Estimates for ideal, clean interfaces

We ran surrogate r2SCAN+rVV10 on Im-3m Ta(110) on P21/m TaSe3(001) and found that its interface separation energy is 2.73 J m-2.

When fcc Th(100) on orthorhombic BiVO4(010) is calculated with surrogate r2SCAN+rVV10 (remark: this method failed a lab check: work of separation), the interface separation energy is 2.93 J m-2.

We ran surrogate r2SCAN+rVV10 on orthorhombic Cu3Ge(001) on hexagonal MoC(11-20) and found that its interface separation energy is 3.24 J m-2.

When hexagonal Pt2Si3(0001) on tetragonal Y2BiO2(101) is calculated with surrogate r2SCAN+rVV10, the interface separation energy is 1.8 J m-2.

We ran surrogate r2SCAN+rVV10 on monoclinic Pt3Si(11-1) on tetragonal Mo5Si3(101) and found that its interface separation energy is 4.01 J m-2.

We ran surrogate r2SCAN+rVV10 on rhombohedral NiBr2(0001) on rhombohedral BaGeF6(01-12) and found that its interface separation energy is 0.15 J m-2.

We ran surrogate r2SCAN+rVV10 on hexagonal Hf5Al3N(0001) on trigonal Sc2C(0001) and found that its interface separation energy is 2.81 J m-2.

We ran surrogate r2SCAN+rVV10 on the Al(001)/Bi2O3(−101) interface (remark: this method failed a lab check: a work of adhesion's change between two substrates) and found that its work of interfacial separation per unit area is 1.11 J m-2.

We ran surrogate r2SCAN+rVV10 on orthorhombic Mo2C(101) on orthorhombic PtSi(100) and found that its interface separation energy is 3.81 J m-2.

When P63/mmc V2AlC(0001) on Fm-3m Ac(100) is calculated with surrogate r2SCAN+rVV10, the interface separation energy is 2.63 J m-2.

We ran surrogate r2SCAN+rVV10 on tetragonal W5Si3(100) on cubic BAs(110) (remark: this method failed a lab check: work of separation) and found that its interface separation energy is 1.86 J m-2.

When Fd-3m MgCu2(110) on Im-3m V(110) is calculated with surrogate r2SCAN+rVV10, the interface separation energy is 3.58 J m-2.